# Output of a DFT surrogate for known or invented materials

HfZrNi2Pt2S12 in Cmm2 by ML-r²SCAN+U → volume dependence of the magnetic moment, ∂ln m/∂ln V 0.5